# Estimates from a network trained on simulations for materials that may not exist (not first-principles results)

Compound, Functional, Remark, Density ρ [g/cm3]
amorphous Zr85Sr15 oxide, ML-r²SCAN+rVV10, a learned potential made the glass, 5.28